# Approximate values from a learned model for known or invented materials (not first-principles results)

Within ML-DFT (r2SCAN), the (11-1) surface of Ca2AlGe2 in C2/m is found to have a work function φ of 2.81 eV.

Within ML-DFT (r2SCAN), the (11-20) surface plane of Ca-Ag-Zn compound CaAg3Zn8 in No. 156 is found to have a work function φ of 4.04 eV.